Estimated by a model fitted to DFT

With surrogate DFT (r2SCAN), we obtain for Ge migration by the interstitial mechanism in LaAlO3 (R-3c) (rhombohedral, charge -2) a migration barrier of 1.17 eV.

With ML-estimated hybrid DFT (HSE06), we obtain for the tin–sulfur complex (Sn_Ti–S_O) in tetragonal O3SrTi (I4/mcm) a binding energy (positive if they attract) (S_O(+4) + Sn_Ti(0) → S_O–Sn_Ti(+4)) of -0.09 eV.

Calculations on Cu migration by the vacancy mechanism in BAs (F-43m) (zinc-blende, on B's site, paired with a vacancy of B, charge +1) with estimated DFT (r2SCAN) yield a migration barrier of 2.99 eV.

With ML-hybrid DFT (HSE06), we obtain for the tin–lithium complex (Sn_Si–Li_Si) in alpha-quartz O2Si (P3221) (remark: shallow levels aren't counted) a transition level above valence band (-1/-2) of 4.17 eV.

With estimated DFT (r2SCAN), we obtain for interstitial platinum (Pt_i) diffusion in Al2O3 (aluminum oxide) (R-3c) (corundum, q = +4) a migration barrier of 4.39 eV.

Calculations on the antimony–sulfur complex (Sb_C–S_C) in diamond (C) with ML-predicted hybrid DFT (HSE06) yield a binding energy (positive if they attract) (between neutral defects) of 2.86 eV.

Calculations on the nitrogen–vacancy complex (N_i–V_O) in monoclinic HfO2 (P21/c) with ML-hybrid DFT (HSE06) (remark: shallow levels aren't counted) yield a transition level above valence band (+4/+3) of 1.29 eV.

With ML-predicted hybrid DFT (HSE06), we obtain for interstitial sodium (Na_i) diffusion in ZrO2 (zirconium oxide) (P42/nmc) (tetragonal, q = +1) a migration barrier of 1.94 eV.

With ML-hybrid DFT (HSE06), we obtain for the silicon–molybdenum complex (Si_i–Mo_Si) in 4H-CSi (P63mc) a binding energy (positive if they attract) (Fermi level at the conduction band's bottom) of 2.05 eV.

Calculations on the yttrium–carbon complex (Y_B–C_B) in h-BN with estimated hybrid DFT (HSE06) yield a binding energy (positive if they attract) (C_B(+1) + Y_B(+1) → C_B–Y_B(+2)) of 0.16 eV.

With ML-predicted hybrid DFT (HSE06), we obtain for a defect pair of a B atom occupying a Zn lattice site and a Si atom occupying a Zn lattice site in zinc-blende SZn a binding energy (positive if they attract) (B_Zn(-1) + Si_Zn(0) → B_Zn–Si_Zn(-1)) of 0.47 eV.

With estimated hybrid DFT (HSE06), we obtain for the titanium–silver complex (Ti_Ga–Ag_Ga) in beta-Ga2O3 (C2/m) (remark: shallow levels aren't counted) a transition level above valence band (0/-1) of 1.53 eV.